# Output of a DFT surrogate for materials that may not exist (not first-principles results)

an ML model of a dielectric-dependent hybrid + spin-orbit coupling run on PbHfO₃/PbHfₓSn₁₋ₓO₃ (x = 0.25) interface, strained to SrGeO₃ (001) (remark: this method failed a lab check) finished: conduction-band offset (second layer minus the first layer) = -0.13 eV
an ML model of the study of a defect (r²SCAN+rVV10, against HSE06's band edges) run on AgGaTeS (space group Cc), Fe(Ga) (remark: further charges may be stable) finished: formation energy of the defect with the Fermi level at mid-gap, under growth conditions that favour it = 0.40 eV
ML-r²SCAN+rVV10 run on Cs₂PbTeSe (space group P2₁/m) finished: effective mass of holes = 0.97 m₀
ML-r²SCAN+rVV10 run on film of I4̄2d AgAlSe₂(101) on Pnma Sr₃SiO(010) (remark: this method failed a lab check) finished: work of separation W_sep = 1.38 J m-2
ML-r2SCAN run on MnGaCoSb₉Ir₃ (space group F4̄3m) finished: K_0 = 103 GPa
ML-r2SCAN run on Ce3ZrSc2Tl2O12 (space group Cc) finished: K_0 = 133 GPa
ML-r2SCAN run on La₆Y₂Mg₇Zn (space group P4/mmm) finished: Drude plasma frequency = 2.56 eV
ML-r²SCAN+rVV10 with HSE06 band edges run on Fm-3m CaF2(111) on F-43m ZnTe(110) finished: valence-band offset (film minus the substrate) = -5.06 eV
ML-r2SCAN run on amorphous Si40H23Ta37 at 2.117 g/cm³ (remark: a learned potential made the glass) finished: static dielectric constant = 16.5
an ML model of a learned potential run on non-crystalline 85.7SiO₂·9.7Ta₂O₅·4.6La₂O₃ finished: mass density = 3.34 g/cm3
ML-r²SCAN with HSE06 band edges run on ZnTaO₃F (space group P1̄), W(Ta), growth conditions giving the lowest defect formation energy (remark: further charges may be stable) finished: E_form (E_F at midgap) = -0.07 eV
ML-r²SCAN+rVV10 run on RbAuIF₂ (space group C2/m) finished: m_e* = 0.48 m₀
ML-r2SCAN run on Ba₂CaZr₂Sn₂ (space group Immm) finished: predicted electronic band gap = 0.00 eV
ML-r²SCAN+rVV10 with HSE06 band edges run on Pnma PtSi(100) on top of P3₁21 Te(101̄0) (remark: this method failed a lab check) finished: n-type Schottky barrier height = 0.32 eV
ML-r²SCAN+rVV10 with HSE06 band edges run on monolayer MoSSe (Se side down) on RhTe2 (remark: this method failed a lab check) finished: n-type Schottky barrier height = 1.19 eV
ML-r²SCAN+rVV10 with HSE06 band edges run on Rh(001) on Ta2O5(110) (B-type pentoxide structure) finished: n-type Schottky barrier height = 2.04 eV